Task: estimate the ML-r2SCAN meta-GGA result for the Ca impurity in Ru at T = 500 K.
Answer: grain-boundary segregation free energy ΔG<sub>seg</sub> -1.18 eV

Task: estimate the ML-r2SCAN meta-GGA result for the La impurity in W at T = 500 K.
Answer: grain-boundary segregation free energy ΔG<sub>seg</sub> -2.69 eV

Task: estimate the ML-r2SCAN meta-GGA result for the Fe impurity in Au at T = 500 K.
Answer: grain-boundary segregation free energy ΔG<sub>seg</sub> -0.09 eV

Q: What does ML-r2SCAN meta-GGA give for the Tc impurity in Al at T = 550 K?
A: The grain-boundary segregation free energy ΔG<sub>seg</sub> is -0.28 eV.

Q: What does ML-r2SCAN meta-GGA give for the Na impurity in Pd at T = 850 K?
A: The grain-boundary segregation free energy ΔG<sub>seg</sub> is -0.21 eV.

Q: What does ML-r2SCAN meta-GGA give for the Tl impurity in Ti at T = 450 K?
A: The grain-boundary segregation free energy ΔG<sub>seg</sub> is -0.35 eV.

Q: What does ML-r2SCAN meta-GGA give for Nb in Al at 700 K?
A: The grain-boundary segregation free energy ΔG<sub>seg</sub> is -0.37 eV.

Q: What does ML-r2SCAN meta-GGA give for La in Rh at 900 K?
A: The grain-boundary segregation free energy ΔG<sub>seg</sub> is -1.78 eV.

Q: What does ML-r2SCAN meta-GGA give for the Sn impurity in Cu at T = 400 K?
A: The grain-boundary segregation free energy ΔG<sub>seg</sub> is -0.63 eV.

Task: estimate the ML-r2SCAN meta-GGA result for the Rh impurity in Ni at T = 900 K.
Answer: grain-boundary segregation free energy ΔG<sub>seg</sub> -0.24 eV

Task: estimate the ML-r2SCAN meta-GGA result for the Sn impurity in Al at T = 900 K.
Answer: grain-boundary segregation free energy ΔG<sub>seg</sub> -0.64 eV

Task: estimate the ML-r2SCAN meta-GGA result for the Zn impurity in Al at T = 900 K.
Answer: grain-boundary segregation free energy ΔG<sub>seg</sub> -0.16 eV

Task: estimate the ML-r2SCAN meta-GGA result for Mg in Ni at 400 K.
Answer: grain-boundary segregation free energy ΔG<sub>seg</sub> -0.61 eV

Q: What does ML-r2SCAN meta-GGA give for the Ca impurity in Rh at T = 600 K?
A: The grain-boundary segregation free energy ΔG<sub>seg</sub> is -1.22 eV.

Task: estimate the ML-r2SCAN meta-GGA result for the Zr impurity in HCP Co at T = 750 K.
Answer: grain-boundary segregation free energy ΔG<sub>seg</sub> -0.89 eV

Task: estimate the ML-r2SCAN meta-GGA result for the F impurity in Mo at T = 900 K.
Answer: grain-boundary segregation free energy ΔG<sub>seg</sub> -2.62 eV

Q: What does ML-r2SCAN meta-GGA give for Ca in Al at 400 K?
A: The grain-boundary segregation free energy ΔG<sub>seg</sub> is -1.14 eV.

Q: What does ML-r2SCAN meta-GGA give for the Cl impurity in W at T = 550 K?
A: The grain-boundary segregation free energy ΔG<sub>seg</sub> is -2.81 eV.

Task: estimate the ML-r2SCAN meta-GGA result for Sn in Ti at 750 K.
Answer: grain-boundary segregation free energy ΔG<sub>seg</sub> -0.23 eV

Task: estimate the ML-r2SCAN meta-GGA result for the Nb impurity in Ru at T = 800 K.
Answer: grain-boundary segregation free energy ΔG<sub>seg</sub> -0.32 eV

Task: estimate the ML-r2SCAN meta-GGA result for the S impurity in Ir at T = 900 K.
Answer: grain-boundary segregation free energy ΔG<sub>seg</sub> -1.80 eV

Task: estimate the ML-r2SCAN meta-GGA result for the Bi impurity in Cu at T = 900 K.
Answer: grain-boundary segregation free energy ΔG<sub>seg</sub> -1.00 eV

Q: What does ML-r2SCAN meta-GGA give for the Sc impurity in W at T = 800 K?
A: The grain-boundary segregation free energy ΔG<sub>seg</sub> is -0.70 eV.

Task: estimate the ML-r2SCAN meta-GGA result for the Au impurity in Cu at T = 650 K.
Answer: grain-boundary segregation free energy ΔG<sub>seg</sub> -0.33 eV

Q: What does ML-r2SCAN meta-GGA give for the N impurity in HCP Co at T = 600 K?
A: The grain-boundary segregation free energy ΔG<sub>seg</sub> is -0.52 eV.

Task: estimate the ML-r2SCAN meta-GGA result for the P impurity in Al at T = 550 K.
Answer: grain-boundary segregation free energy ΔG<sub>seg</sub> -0.59 eV

Q: What does ML-r2SCAN meta-GGA give for S in hcp Co at 550 K?
A: The grain-boundary segregation free energy ΔG<sub>seg</sub> is -0.97 eV.

Task: estimate the ML-r2SCAN meta-GGA result for the Ga impurity in Cu at T = 800 K.
Answer: grain-boundary segregation free energy ΔG<sub>seg</sub> -0.22 eV

Task: estimate the ML-r2SCAN meta-GGA result for the C impurity in Rh at T = 700 K.
Answer: grain-boundary segregation free energy ΔG<sub>seg</sub> -0.74 eV

Q: What does ML-r2SCAN meta-GGA give for the Cl impurity in W at T = 700 K?
A: The grain-boundary segregation free energy ΔG<sub>seg</sub> is -2.80 eV.

Task: estimate the ML-r2SCAN meta-GGA result for Bi in Rh at 800 K.
Answer: grain-boundary segregation free energy ΔG<sub>seg</sub> -0.91 eV

Task: estimate the ML-r2SCAN meta-GGA result for Bi in Ni at 700 K.
Answer: grain-boundary segregation free energy ΔG<sub>seg</sub> -1.15 eV